Predictions of a model fitted to DFT for known or invented materials (not simulated directly).

ML-r²SCAN+rVV10 run on tetragonal CuMnBr₄ in I4̄ finished: highest LO phonon frequency at Γ = 264 1/cm
ML-r2SCAN run on SrBi2Ta2O9 in Cmc21 finished: highest LO phonon frequency at Γ = 893 1/cm